Estimates, from a fitted model

Columns: ML-estimated characteristic Debye temperature [kelvin]; ML-estimated formation enthalpy [eV/atom]
CoSb0.15In2.85 270 -0.11
Ti3Ni 380 -0.25
Si0.2Sn0.8Se2 160 -0.44
CaTm4Te 190 -0.59
LaCo4Te12 270 -0.39
P4/nmm GaBrO 240 -1.71
La1.52Mn0.48NiO4 390 -2.78
RbTlNi4 210 0.03
BaCo1.6Ni0.4P2 350 -0.85
LaCu0.38Ag0.02Te2 210 -1.39
Lu2Co3Sn5 280 -0.41
Mg3CaNi2Sb2P2 320 -0.66
K3GeAu 160 -0.30
AlNi3Pd 400 -0.42
Sr0.98Eu0.02As 240 -1.20
Rb3Fe2F9 290 -2.84
Cr3Sn3As3PtS17 260 -0.52
La5In3 170 -0.52
Al2LaSb2 250 -0.62
La2Pd5Sn4 (Fmmm, orthorhombic) 220 -0.84
Cu8Sn0.1Al0.9 340 -0.08
BaCo10Mo2 350 0.03
CeMg2 240 -0.12
HgP2.4S1.6Rh6 (P-6m2, hexagonal) 270 -0.59
NbCd2 (I4/mmm, tetragonal) 280 0.05
I-4 Ir3P 290 -0.31
LuHC2 370 -0.37
RbCu4As4 210 -0.18
Ba2Te3 160 -1.58
Y4Re6O19 440 -2.49
TlSb2 130 -0.03
CeIn2 210 -0.57